Machine-learning estimates, not calculations

Calculations on vanadium interstitial migration in rutile SnO<sub>2</sub> (charge state +2) with surrogate r2SCAN meta-GGA yield a migration barrier of 0.92 eV. With surrogate HSE06 hybrid DFT, we obtain for W interstitial migration in 3C-SiC (charge state 0) a migration barrier of 2.23 eV. With ML-predicted r2SCAN meta-GGA, we obtain for As interstitial migration in zincblende GaP (charge state +1) a migration barrier of 0.6 eV. With estimated r2SCAN meta-GGA, we obtain for Co migration by the interstitial mechanism in ZnO (P63mc) (wurtzite, charge +3) a migration barrier of 1.21 eV. Calculations on vacancy-assisted diffusion of substitutional vanadium on Au sites in fcc Au with ML-r2SCAN meta-GGA yield a migration barrier of 0.58 eV. With estimated r2SCAN meta-GGA, we obtain for Mo migration by the interstitial mechanism in WSe2 (P63/mmc) (bulk 2H, charge 0) a migration barrier of 1.51 eV. With surrogate r2SCAN meta-GGA, we obtain for I migration by the interstitial mechanism in LaAlO3 (R-3c) (rhombohedral, charge -1) a migration barrier of 1.24 eV. With surrogate r2SCAN meta-GGA, we obtain for Ar interstitial migration in rhombohedral YOF (charge state 0) a migration barrier of 1.34 eV. Calculations on vanadium interstitial migration in zincblende BAs (charge state +2) with ML-predicted HSE06 hybrid DFT yield a migration barrier of 2.79 eV. With ML-r2SCAN meta-GGA, we obtain for Ni interstitial migration in diamond-cubic Ge (charge state +1) a migration barrier of 0.14 eV. Calculations on Sr interstitial migration in rocksalt MgO (charge state +2) with estimated r2SCAN meta-GGA yield a migration barrier of 2.04 eV. Calculations on vacancy-assisted diffusion of substitutional S on Pt sites in fcc Pt with ML-predicted r2SCAN meta-GGA yield a migration barrier of 0.65 eV. Calculations on S interstitial migration in tetragonal SnO (charge state +2) with ML-r2SCAN meta-GGA yield a migration barrier of 1.06 eV. Calculations on Te migration by the vacancy mechanism in GaN (P63mc) (wurtzite, on N's site, paired with a vacancy of N, charge +4) with ML-estimated HSE06 hybrid DFT yield a migration barrier of 3.56 eV. Calculations on vacancy-assisted diffusion of substitutional Ag on Si sites in orthorhombic NiSi with ML-r2SCAN meta-GGA yield a migration barrier of 1.94 eV. With ML-predicted r2SCAN meta-GGA, we obtain for Zn interstitial migration in tetragonal ZrO<sub>2</sub> (charge state 0) a migration barrier of 1.44 eV. Calculations on Mo interstitial migration in zincblende CdTe (charge state +2) with surrogate HSE06 hybrid DFT yield a migration barrier of 0.97 eV. Calculations on Cu interstitial migration in zincblende GaAs (charge state 0) with surrogate r2SCAN meta-GGA yield a migration barrier of 0.32 eV. Calculations on Pd interstitial migration in zincblende ZnTe (charge state 0) with ML-estimated r2SCAN meta-GGA yield a migration barrier of 0.43 eV. With ML-HSE06 hybrid DFT, we obtain for Ge migration by the interstitial mechanism in Al2O3 (R-3c) (corundum, charge +2) a migration barrier of 2.48 eV. With ML-r2SCAN meta-GGA, we obtain for Ni interstitial migration in bulk 2H-MoS<sub>2</sub> (charge state +1) a migration barrier of 0.74 eV. Calculations on F migration by the vacancy mechanism in TaN (P-6m2) (WC-type, on Ta's site, paired with a vacancy of Ta) with ML-r2SCAN meta-GGA yield a migration barrier of 3.4 eV. Calculations on Pd interstitial migration in bixbyite Sc<sub>2</sub>O<sub>3</sub> (charge state 0) with ML-predicted r2SCAN meta-GGA yield a migration barrier of 0.73 eV. Calculations on Mn interstitial migration in ordered zincblende SiGe (charge state -1) with estimated r2SCAN meta-GGA yield a migration barrier of 0.72 eV. With estimated r2SCAN meta-GGA, we obtain for vacancy-assisted diffusion of substitutional P on Ti sites in C54 TiSi<sub>2</sub> a migration barrier of 3.6 eV. Calculations on Ar interstitial migration in ordered ferroelectric HfZrO<sub>4</sub> (charge state 0) with ML-predicted HSE06 hybrid DFT yield a migration barrier of 1.47 eV. With ML-r2SCAN meta-GGA, we obtain for Ta interstitial migration in diamond-cubic Si (charge state +3) a migration barrier of 1.76 eV. With surrogate r2SCAN meta-GGA, we obtain for B interstitial migration in rutile GeO<sub>2</sub> (charge state +1) a migration barrier of 1.24 eV. With ML-HSE06 hybrid DFT, we obtain for In interstitial migration in rutile TiO<sub>2</sub> (charge state +1) a migration barrier of 1.12 eV. Calculations on Ar migration by the interstitial mechanism in Y2O3 (Ia-3) (bixbyite, charge 0) with estimated r2SCAN meta-GGA yield a migration barrier of 1.36 eV. Calculations on Br interstitial migration in zincblende GaSb (charge state -1) with ML-estimated HSE06 hybrid DFT yield a migration barrier of 1 eV. Calculations on vacancy-assisted diffusion of substitutional P on Ni sites in fluorite-type NiSi<sub>2</sub> with ML-predicted r2SCAN meta-GGA yield a migration barrier of 2.62 eV.